Properties predicted by machine learning for real and hypothetical materials (not first-principles results)

We ran ML-r²SCAN on silver metaniobate (12-32) [#167] and found that its surface energy is 0.84 J/m2.
We ran ML-LDA on a (111) slab of Ti4ZnSn7 intermetallic [#119] and found that its surface energy is 1.23 J/m2.
We ran ML-r²SCAN on a (30-31) slab of CaYPd2 intermetallic [#189] and found that its surface energy is 0.98 J/m2.
We ran ML-r2SCAN+rVV10 on AgBiP2S6 (01-1) [#2] and found that its surface energy is 0.30 J/m2.
We ran ML-r²SCAN on a (11-20) slab of Hf2V3Re intermetallic [#194] and found that its surface energy is 2.62 J/m2.
We ran ML-r²SCAN on a (13-3) slab of Ra2Ti3O8 (radium titanium oxide) [#12] and found that its surface energy is 0.53 J/m2.
We ran ML-r²SCAN on As5H3O9 (211) [#2] and found that its surface energy is 0.14 J/m2.
When niobium(IV) selenide (0001) [#166] is calculated with ML-r2SCAN+rVV10, the surface energy is 0.19 J/m2.
When a (010) slab of TaPd2 intermetallic [#71] is calculated with ML-r²SCAN, the surface energy is 2.27 J/m2.
When the (100) surface of BeMnS2 [Pna21] is calculated with ML-r²SCAN, the surface energy is 0.60 J/m2.
When a (110) slab of Zr3Sb (zirconium antimonide) [#223] is calculated with ML-r²SCAN, the surface energy is 1.53 J/m2.
We ran ML-r2SCAN+rVV10 on B14Lu2Rb2Se9 (01-12) [#166] and found that its surface energy is 0.69 J/m2.
When the (110) surface of Sr2As2O7·2H2O [P-1] is calculated with ML-r2SCAN+rVV10, the surface energy is 0.54 J/m2.
We ran ML-r2SCAN+rVV10 on the (111) surface of K6Te12Zn13Si4Sb5 [F-43m] and found that its surface energy is 0.44 J/m2.
When GeN8Y7 (100) [#225] is calculated with ML-r2SCAN+rVV10, the surface energy is 1.15 J/m2.
When a (001) slab of LaVIrGe2 (lanthanum vanadium iridium germanide) [#119] is calculated with ML-r²SCAN, the surface energy is 1.27 J/m2.